crystal; space group; theory; result
GdP3Zn3; No. 194; ML-r²SCAN; maximum spin moment within an atomic sphere 6.99 μB
K2Te3Zr; No. 12; ML-r²SCAN+rVV10 and r²SCAN; average ħω_LO 19.6 meV